Properties predicted by machine learning for materials that may not exist.

formula & method & remark & work per unit area to separate the interface into two free surfaces [J/m^2] \\
\hline
β-PbF$_{2}$ (111) with a cubic InAs (110) overlayer & ML-r2SCAN+rVV10 & this method failed a lab check & 0.56 \\
Pnma Sb2S3(100) on Pmmn Cu3Sn(100) & ML-r2SCAN+rVV10 & this method failed a lab check & 0.66 \\
cubic ZrO$_{2}$ (111) with a bcc Li (110) overlayer & ML-r2SCAN+rVV10 & this method failed a lab check & 1.11 \\
TiSi$_{2}$ (001) (Fddd) with a cubic HfB$_{12}$ (111) overlayer & ML-r2SCAN+rVV10 & this method failed a lab check & 4.72 \\
pyrite-type RuSe$_{2}$ (100) with a xenotime TbPO$_{4}$ (110) overlayer & ML-r2SCAN+rVV10 & this method failed a lab check & 0.58 \\
tetragonal W$_{5}$Si$_{3}$ (110) with an orthorhombic ZrSi (010) overlayer & ML-r2SCAN+rVV10 & this method failed a lab check & 3.72 \\
L21 Co$_{2}$FeAl (110) with a hexagonal LiO (11$\bar{2}$0) overlayer & ML-r2SCAN+rVV10 & this method failed a lab check & 4.11 \\
Pna21 MgSiN2(010) on P-31m CdAs2O6(10-12) & ML-r2SCAN+rVV10 & this method failed a lab check & 2.10 \\